Estimates for ideal, clean interfaces

Calculations on Zn(0001) on VSi-terminated V₃Si(001) with surrogate r2SCAN+rVV10 (remark: this method has passed no lab check, and failed one on pairs that react) yield an interfacial work of separation of 2.7 J/m2. Calculations on Mo(110) on TiSi-terminated Ti₅Si₃(0001) with surrogate r2SCAN+rVV10 (remark: this method has passed no lab check, and failed one on pairs that react) yield an interfacial work of separation of 4.5 J/m2. Calculations on P63/mmc Zr(0001) on Pnnm FeSe2(001) with surrogate r2SCAN+rVV10 (remark: this method failed a lab check: work of separation) yield an interfacial work of separation of 3.5 J/m2. Calculations on NiAl(110) on YVO₄(110) with surrogate r2SCAN+rVV10 (remark: this method failed a lab check: a work of adhesion's change between two substrates) yield an interfacial work of separation of 0.8 J/m2. With surrogate r2SCAN+rVV10, we obtain for Pm-3m ThRh3(111) on P63/mmc Ti(0001) an interfacial work of separation of 5 J/m2. Calculations on I4/mmm Y2BiO2(103) on Im-3m Nb(100) with surrogate r2SCAN+rVV10 yield an interfacial work of separation of 2.3 J/m2. With surrogate r2SCAN+rVV10, we obtain for Cr₃C(010) [Pnma] on top of YGe(001) [Cmcm] an interfacial work of separation of 3.5 J/m2. With surrogate r2SCAN+rVV10, we obtain for Ir(111) on MgO(001) (remark: this method failed a lab check: a work of adhesion's change between two substrates) an interfacial work of separation of 1 J/m2. With surrogate r2SCAN+rVV10, we obtain for BaAg₅(0001) [P6/mmm] on top of CoPt(001) [P4/mmm] an interfacial work of separation of 2.6 J/m2. With surrogate r2SCAN+rVV10, we obtain for Pmmn Cu3Sn(001) on P-3m1 MgBe2N2(10-11) (remark: this method failed a lab check: work of separation) an interfacial work of separation of 0.8 J/m2. Calculations on I4/mmm HfH2(101) on P-3m1 SiTe2(0001) with surrogate r2SCAN+rVV10 yield an interfacial work of separation of 1.6 J/m2. With surrogate r2SCAN+rVV10, we obtain for Mo₂B(211) [I4/mcm] on top of LaOCl(001) [P4/nmm] (remark: this method failed a lab check: work of separation) an interfacial work of separation of 0.8 J/m2. Calculations on Pnma HfSi(210) on Fd-3m TiW(100) [bcc (100)] with surrogate r2SCAN+rVV10 yield an interfacial work of separation of 3.3 J/m2. With surrogate r2SCAN+rVV10, we obtain for TiCoSb(110) [F4̄3m] on top of HfO₂(100) [P4₂/nmc] an interfacial work of separation of 1.6 J/m2. Calculations on SrZn₂P₂(0001) [P3̄m1] on top of CrI₃(0001) [R3̄] with surrogate r2SCAN+rVV10 yield an interfacial work of separation of 0.4 J/m2. With surrogate r2SCAN+rVV10, we obtain for Si(100) [Fd3̄m] on top of MoS₂(0001) [P6₃/mmc] an interfacial work of separation of 0.7 J/m2. Calculations on Sc₂Te₃(001) [Fddd] on top of Ge(110) [Fd3̄m] with surrogate r2SCAN+rVV10 yield an interfacial work of separation of 1.2 J/m2. With surrogate r2SCAN+rVV10, we obtain for Cu₃Au(100) [Pm3̄m] on top of Tm₂O₂S(0001) [P3̄m1] (remark: this method failed a lab check: work of separation) an interfacial work of separation of 1.5 J/m2. Calculations on Au(111) [Fm3̄m] on top of PtSn₂(110) [Fm3̄m] with surrogate r2SCAN+rVV10 yield an interfacial work of separation of 1.8 J/m2. Calculations on R3m NiS(11-20) on I4/mcm CuAl2(101) with surrogate r2SCAN+rVV10 yield an interfacial work of separation of 2 J/m2. Calculations on Fe(111) [Im3̄m] on top of MgPSe₃(0001) [R3̄] with surrogate r2SCAN+rVV10 (remark: this method failed a lab check: work of separation) yield an interfacial work of separation of 2.1 J/m2. Calculations on TaSi₂(101̄1) [P6₄22] on top of PtTe₂(0001) [P3̄m1] with surrogate r2SCAN+rVV10 yield an interfacial work of separation of 1.3 J/m2. With surrogate r2SCAN+rVV10, we obtain for P213 CoSi(110) on C2 Ni5Ge3(100) an interfacial work of separation of 3.6 J/m2. Calculations on I4/m Nb5Te4(100) on I-4 Ti3Ge(110) with surrogate r2SCAN+rVV10 yield an interfacial work of separation of 1.3 J/m2.